Surrogate-model predictions

| formula | symmetry | case | method | remark | result |
|---|---|---|---|---|---|
| zircon, ZrSiO4 | - | nearest-neighbour configuration of one Cu atom in place of a host Zr atom and one N atom in place of a host O atom | surrogate HSE06 | shallow levels aren't counted | -3/-4 ionization level above the VBM 4.31 eV |
| monoclinic HfO2 | P21/c | As on Hf's site next to Fe on Hf's site | ML-predicted HSE06 | shallow levels aren't counted | transition level above valence band (-3/-5) 5.24 eV |
| β-Si3N4 | P63/m | Sn_Si substitution next to interstitial Cr | estimated HSE06 | shallow levels aren't counted | +2/+1 level relative to the VBM 1.33 eV |
| alpha-Al2O3 | R-3c | Si_Al-Cr_i complex | estimated HSE06 | shallow levels aren't counted | (+2/+1) level measured from the valence band maximum 4.69 eV |